Values estimated by a neural network for possibly hypothetical materials (not first-principles results):

1. Fd-3m TiW(100) [bcc (100)]/Pc Ag2ZnSiS4(010) interface: ML-r2SCAN+rVV10 with HSE06 band edges (remark: this method failed a lab check) ΦBn 1.12 eV
2. orthorhombic DyTi2BiO7 in Ima2, orthorhombic: ML-r2SCAN, without spin-orbit coupling, averaged at 300 K, over all directions average hole effective mass 3.05 m₀
3. cubic Sc3NbC3 in Pm-3m, cubic, neutral scandium vacancy defect, Sc-rich growth conditions: ML-DFT (r2SCAN) formation energy 4.22 eV
4. In0.4375Al0.5625As0.75P0.25/SiGe (Ge content 34.375%) heterostructure on a (110) Hg0.1875Mg0.8125S substrate: ML-HSE06 + spin-orbit coupling (remark: this method failed a lab check) hole barrier from In0.4375Al0.5625As0.75P0.25 into Si0.65625Ge0.34375 -0.47 eV
5. tetragonal CaAg2As4O12 in P4/nbm, tetragonal: ML-DFT (r2SCAN) shear modulus of elasticity 32.7 GPa
6. orthorhombic SrTiN2 in Pmmn, orthorhombic, Sr–Ti exchange defect, charge: 0: ML-DFT (r2SCAN) defect formation energy E_form of a closely spaced antisite pair 4.00 eV
7. cubic TaCo6Ni (331) surface in Fm-3m, cubic: ML-DFT (r2SCAN) workfunction 4.48 eV
8. triclinic Ho2Cu(SeO4)2(TeO3)2 (010) surface in P-1, triclinic, from the bulk band edges: ML-DFT (r2SCAN) (remark: 4f levels left out) IP 6.85 eV
9. rhombohedral C22H12N4 (0001) surface in R-3, rhombohedral: ML-r2SCAN+rVV10 IP 5.15 eV
10. triclinic Ca2Ge4Mo3S6O36 in P-1, triclinic: ML-r2SCAN+U electron effective mass m* 18.2 m₀
11. tetragonal Sr4CaY3Ag8 in P4/mmm, tetragonal: ML-r2SCAN, from the Fermi surface average plasma frequency ωp 4.52 eV
12. trigonal La6CoGe2S14 in P3, trigonal: ML-DFT (r2SCAN) bulk modulus B0 62 GPa